# ML estimates for real and hypothetical materials

ML-HSE06+SOC run on AlSb₀.₁₂₅As₀.₈₇₅/In₀.₁₈₇₅Al₀.₈₁₂₅As₀.₈₇₅P₀.₁₂₅ heterostructure on a (001) GaAs substrate (remark: this method failed a lab check) finished: E_v(first layer) - E_v(second layer) = 0.2 eV
ML-HSE06, on the structure from r²SCAN+rVV10 run on As2TeSe2 in R-3m finished: HSE06 electronic dielectric constant = 31
ML-r²SCAN+rVV10 run on Hf₃₂As₁₅Te₄₂Se₁₁ glass (remark: a learned potential made the glass) finished: E_form = -0.7 eV atom⁻¹
ML-r²SCAN+rVV10 run on TlHgGeSe₃ in #15 finished: m_e* = 0.4 mₑ
ML-DFT (PBEsol) run on Ti₆IrZn in #200, (321) face finished: E_vac − E_F = 3.7 eV
ML-r2SCAN meta-GGA run on LiScHf4Zr15O39 in P1 finished: m_h* = 9 mₑ
ML-r²SCAN+rVV10 with HSE06 band edges run on RbK₂AlAs₂ in #72, substitutional Nd on the K site (remark: further charges may be stable; 4f levels left out) finished: (0/1-) thermodynamic transition level above the valence band edge = 1.7 eV
ML-r²SCAN+rVV10 with HSE06 band edges run on Au (001)/SrHfO₃ (001) interface finished: electron injection barrier = 2.8 eV
ML-r²SCAN+U run on HgMnO3 in P-1 finished: m_e* = 1.2 mₑ
ML-HSE06+SOC run on Ge0.90625Sn0.09375/In0.3125Ga0.6875As0.3125P0.6875 on GaAs(110) (remark: this method failed a lab check) finished: E_v(first layer) - E_v(second layer) = 1.0 eV
ML-HSE06+SOC run on ZnSe/In₀.₂₅Ga₀.₇₅As₀.₁₂₅P₀.₈₇₅ heterostructure on a (001) GaAs substrate (remark: this method failed a lab check) finished: E_c(second layer) - E_c(first layer) = 0.1 eV
an ML model of the study of adsorption in HSE06 (starting from r²SCAN+rVV10's structures) run on CsRb₂YSe₃S in #62, (010) face finished: H adsorption energy (HSE06) = 0.6 eV